Approximate values from a learned model for possibly hypothetical materials:

Interstitial H in MgTi3V2Ge2O16 (P21/c) was studied in an ML model of the study of a defect (r2SCAN, against HSE06's band edges, with one trapped carrier's self-interaction removed) (remark: further charges may be stable), where its mid-gap defect formation energy in the most favourable chemical-potential limit equals -0.6 eV.
Within an ML model of the study of adsorption in HSE06+D4 (starting from r2SCAN's structures), a (001)-oriented Co₂AuCa surface (No. 59) is found to have an OH adsorption energy (HSE06+D4) of -1.4 eV.
Within ML-DFT-r2SCAN, Al₀.₃₇Ca₀.₃₂B₀.₃₁O₀.₅₃₆N₀.₅₃₆ glass (remark: a learned potential made the glass) is found to have a static relative permittivity of 10.
Fe₈Pt (No. 44) was studied in ML-DFT-r2SCAN, where its predicted energy gap equals 0.0 eV.